# Values estimated by a neural network for known or invented materials

With ML-r2SCAN+rVV10, we obtain for B18H18NiN4O6 (P-1) a shear modulus of 8.0 GPa.

With ML-r2SCAN+U+rVV10, we obtain for FeCuCl5 (Pm) an electron effective mass of 10.5 m_e.

Calculations on CaFe2O2 (I41/amd) with ML-r2SCAN+U+rVV10 yield a bulk elastic modulus of 113 GPa.

Calculations on CuPd(110) on LaScO3(100) (orthorhombic perovskite structure) with ML-r2SCAN+rVV10 (remark: this method failed a lab check) yield a work of separation of 1.42 J m-2.

With ML-r2SCAN+rVV10 with HSE06 band edges, we obtain for As on S's site in Sc3RhS6 (Fdd2) (in the growth that favours it most) (remark: further charges may be stable) an energy of defect formation with the Fermi level at the gap centre of 1.79 eV.

Calculations on BaPd6Sb4 (P-6m2) with ML-r2SCAN yield a plasma frequency of 3.84 eV.

Calculations on a LaScO3/SrSnO3 heterostructure, pseudomorphic on YGa0.25Lu0.75O3(001) with an ML model of a dielectric-dependent hybrid + SOC (remark: this method failed a lab check) yield a conduction band step from LaScO3 to SrSnO3 of -2.50 eV.

With ML-r2SCAN, we obtain for NpMn6Co3S13 (Fd-3m) a ΔHf of -0.95 eV/atom.

Calculations on the neutral point defect V_O in NaMg30AlO32 (P4/mmm) (at the O-rich extreme) with ML-r2SCAN yield an E_form of 6.95 eV.

Calculations on CaGe6S (R-3m) with ML-r2SCAN yield a plasma frequency of 1.08 eV.

With ML-HSE06, we obtain for BaLa6Ge3B6O24F2 (P3m1) a ΔHf of -2.97 eV/atom.

Calculations on Y6Pd2Si (P-62m) with ML-r2SCAN yield a bulk elastic modulus of 66 GPa.

With ML-r2SCAN, we obtain for NaSnSbTe3 (C2/m) (remark: without LO-TO splitting) an ω_max(Γ) of 160 1/cm.

Calculations on the (010) surface of Ag4In3(PSe6O24)(SeO4)2 (C2/m) with ML-r2SCAN yield a surface formation energy of 0.39 J m-2.

Calculations on ScPt on GaP(001) with ML-r2SCAN with HSE06 band edges (remark: this method failed a lab check) yield an electron barrier height of 0.87 eV.

Calculations on GaAs0.75P0.25/GaSb on Ge(110) with ML-HSE06 + SOC (remark: this method failed a lab check) yield a conduction band step from GaAs0.75P0.25 to GaSb of -0.09 eV.

With ML-r2SCAN with HSE06 band edges, we obtain for vanadium incorporated on the germanium sublattice in ordered Ge0.5Si0.5 (F-43m) (under the most favorable growth conditions for the defect) (remark: further charges may be stable) an energy of defect formation with the Fermi level at the gap centre of 2.41 eV.

With ML-r2SCAN, we obtain for the neutral point defect V_S in Nb6S (P-1) (at the S-rich extreme) an E_form of 3.86 eV.

With ML-r2SCAN+rVV10, we obtain for Hf4Sc2Cu2SiRh (P21/m) a shear modulus of 51 GPa.

Calculations on a tetragonal FeNi(001)/monoclinic LuTaO4(010) stack with ML-r2SCAN+rVV10 with HSE06 band edges (remark: this method failed a lab check) yield an electron barrier height of 1.00 eV.

With ML-r2SCAN+rVV10, we obtain for C11H11N3O4 (P-1) a hole effective mass mp* of 8.2 m_e.

Calculations on the (100) surface of PbTc2Sb (Fm-3m) with ML-r2SCAN yield a surface formation energy of 0.61 J m-2.

Calculations on Li5Tm4Si4O16F (I-4) (temperature: 300 K) with ML-r2SCAN yield a phonon thermal conductivity of the isotopically pure crystal of 3.5 W/(m·K).

With ML-r2SCAN, we obtain for YIn2Ag (C2/m) an estimated band gap Eg of 0.00 eV.

With an ML model of a learned potential, we obtain for amorphous Mg75Si25 oxide a density (d) of 2.84 g/cc.

With ML-r2SCAN, we obtain for CdAlSbSe (R3m) a ΔHf of -0.53 eV/atom.

With ML-r2SCAN, we obtain for a (110)-oriented HfFeIr4Zn2 surface (P4/mmm) a r²SCAN ΔE_ads(S) of -2.64 eV.

Calculations on Tc9Al10Ge8 (I4mm) with ML-r2SCAN yield a shear modulus of 137 GPa.

Calculations on the (0001) surface of NaBaSb (P-3m1) with ML-r2SCAN yield an ionization potential (IP) of 2.70 eV.

Calculations on glassy Sn-As-Te-S (27 at.% As, 24 at.% Te and 14 at.% S, balance Sn) with ML-r2SCAN with HSE06's shift (remark: a learned potential made the glass; this method failed a lab check) yield an estimated Tauc gap of 0.44 eV.

With ML-r2SCAN, we obtain for Cu at infinite dilution in Pt (P63/mmc) a solution energy relative to the elemental solute of -0.39 eV.

With ML-r2SCAN+rVV10, we obtain for HfO2(010) [Pbca] on top of cubic CsH(100) (remark: this method failed a lab check) a work of separation of 1.02 J m-2.